Surrogate-model predictions

Fm-3m Na2O(111) on R-3m NaInS2(10-11)
functional: surrogate r2SCAN+rVV10
interface separation energy: 0.5 J/m²

LaPb3 (100) (Pm-3m) with a CaAg (010) (Cmcm) overlayer
functional: surrogate r2SCAN+rVV10
interface separation energy: 1.23 J/m²

I4/mcm Hf2Si(101) on P4/nmm TaMoN(001)
functional: surrogate r2SCAN+rVV10
interface separation energy: 2.15 J/m²

P4/nmm InBi(102) on Cm ScAl3N4(010) [wurtzite (11-20)]
functional: surrogate r2SCAN+rVV10
remark: this method failed a lab check: work of separation
interface separation energy: 0.84 J/m²

Ni3Se2 (10-11) (R32) with a Cu6Sn5 (110) (C2/c) overlayer
functional: surrogate r2SCAN+rVV10
interface separation energy: 1.19 J/m²

Fd-3m YIr2(100) on Cmc21 Rb2S3(100)
functional: surrogate r2SCAN+rVV10
remark: this method failed a lab check: work of separation
interface separation energy: 2 J/m²

Tl (0001)/BaO-terminated BaZrO3 (001) interface
functional: surrogate r2SCAN+rVV10
remark: this method failed a lab check: a work of adhesion's change between two substrates
work of interfacial separation per unit area: 0.56 J/m²

Ca2Ta2O7 (100) (Fd-3m) with a SrO (100) (Fm-3m) overlayer
functional: surrogate r2SCAN+rVV10
interface separation energy: 1.18 J/m²

SrCO3 (100) (Pnma) with a Na3P (10-10) (P63/mmc) overlayer
functional: surrogate r2SCAN+rVV10
interface separation energy: 0.85 J/m²

Fm-3m Rb2TeCl6(111) on P-3m1 Mg3Nb6O11(0001)
functional: surrogate r2SCAN+rVV10
interface separation energy: 1.1 J/m²

Ir(001) on TaN-ended Ta2N(11−21) (ε-Fe2N structure)
functional: surrogate r2SCAN+rVV10
remark: this method has passed no lab check, and failed one on pairs that react
work of interfacial separation per unit area: 6.02 J/m²

GaAs (110) (F-43m) with a Hf (10-11) (P63/mmc) overlayer
functional: surrogate r2SCAN+rVV10
remark: this method failed a lab check: work of separation
interface separation energy: 2.61 J/m²

HfO2 (210) (Pca21) with a MoO2 (100) (P42/mnm) overlayer
functional: surrogate r2SCAN+rVV10
remark: this method failed a lab check: work of separation
interface separation energy: 2.13 J/m²

P42/mnm MoO2(001) on Fm-3m RbF(100)
functional: surrogate r2SCAN+rVV10
remark: this method failed a lab check: work of separation
interface separation energy: 0.68 J/m²

Sr2Ru3O10 (10-1) (C2/m) with an Ir (100) (Fm-3m) overlayer
functional: surrogate r2SCAN+rVV10
interface separation energy: 3.45 J/m²

HfMo2 (111) (Fd-3m) with a Mg (0001) (P63/mmc) overlayer
functional: surrogate r2SCAN+rVV10
interface separation energy: 3.46 J/m²

FeP2 (101) (Pnnm) with a CuScO2 (11-20) (P63/mmc) overlayer
functional: surrogate r2SCAN+rVV10
interface separation energy: 1.29 J/m²

ZrSe2 (0001) (P-3m1) with an AgAlS2 (110) (I-42d) overlayer
functional: surrogate r2SCAN+rVV10
interface separation energy: 0.22 J/m²

NaInS2 (10-14) (R-3m) with a Sb2Te (0001) (P-3m1) overlayer
functional: surrogate r2SCAN+rVV10
remark: this method failed a lab check: work of separation
interface separation energy: 0.31 J/m²

YPt3 (110) (Pm-3m) with a NiAs (10-10) (P63/mmc) overlayer
functional: surrogate r2SCAN+rVV10
interface separation energy: 2.88 J/m²

Ba2ZrO4 (001) (I4/mmm) with an InSb (100) (F-43m) overlayer
functional: surrogate r2SCAN+rVV10
interface separation energy: 0.59 J/m²

Ge (100) (Fd-3m) with a Hf3Ge (100) (P42/n) overlayer
functional: surrogate r2SCAN+rVV10
remark: this method failed a lab check: work of separation
interface separation energy: 3.16 J/m²

CuAl2 (101) (I4/mcm) with a Co (10-11) (P63/mmc) overlayer
functional: surrogate r2SCAN+rVV10
interface separation energy: 3.87 J/m²

Ta(110) on IrO2(101) (rutile structure)
functional: surrogate r2SCAN+rVV10
remark: this method has passed no lab check, and failed one on pairs that react
work of interfacial separation per unit area: 5.6 J/m²